# Predictions of a model fitted to DFT for possibly hypothetical materials (not simulated directly)

ML-DFT-r2SCAN gives Ca<sub>6</sub>InNi<sub>4</sub>Sn<sub>3</sub>Rh<sub>3</sub> (P-4m2) a shear modulus μ of 33 GPa.